# A fitted model's guesses for materials that may not exist (not calculations)

Within ML-HSE06, S on La's site in La2OS2 (P-4m2) (remark: further charges may be stable) is found to have a (+/0) defect level above the top of the valence band of 1.0 eV.